Crystal	Symmetry	Method	Estimated band gap [eV]
Mg3Al8ZnTe16	No. 164	ML-G0W0 with spin-orbit coupling	1.9
C5H4N4O	No. 14	ML-HSE	3.8
YTi5GaN6	P1	ML-HSE	0.0
Sc3AlSe6	R3	ML-HSE	1.9
Bi2ZnO4	No. 12	ML-DD-r2SCANH with spin-orbit coupling	3.2
RbF4Bi2Sb	No. 123	ML-HSE	0.0
Be2(NH2)F3	No. 4	ML-HSE	7.5
Sc5Re2C7	No. 65	ML-HSE	0.0
SrAl2O4	No. 62	ML-DD-r2SCANH	7.8
SrLa2Mn3O9	No. 165	ML-HSE	0.0
K2Li3Ag3Se2S2	No. 156	ML-HSE	1.5
CsTlCeF6	No. 149	ML-HSE	3.7
Y4C2TeBrCl	No. 186	ML-HSE	0.6
Li4CaMg7Al8Te16N4	No. 7	ML-DD-r2SCANH with spin-orbit coupling	3.2
Rb2Si2O5	No. 15	ML-DD-RSH-CAM with spin-orbit coupling	9.0
B13H15NO5S	No. 2	ML-HSE	4.8